Approximate values: calculated results with some random noise added.

The approximate r2SCAN meta-GGA data give the segregation energy relative to bulk germanium for interstitial sodium at the interface of germanium grown on (001)-oriented silicon (0.84×10¹⁴ per cm²) as -0.1 eV.
Our approximate HSE06 + spin-orbit coupling estimate of the valence band discontinuity ΔEv (positive if higher in the first layer) for the Cd0.375Hg0.625Te/CdTe interface on CdTe(001) is about 0.33 eV.
If you need the ideal work of separation (W_sep) for LaCrO3 (100) deposited on ZnSe (110), approximate r2SCAN+rVV10 gives about 1.3 J/m2.
[approximate HSE06 hybrid DFT] The 3D migration barrier for Ge_i diffusion in bixbyite yttrium oxide (No. 206, neutral charge state) is about 0.89 eV.
[approximate HSE06 hybrid DFT] The transition level ε(5+/4+) measured down from the CBM for the F–C complex (FO–CO) in corundum (alumina) (remark: C_O–F_O(+5) may not be converged; C_O–F_O(+4) may not be converged; the host may rearrange around C_O–F_O(+5)) is about 7.54 eV.
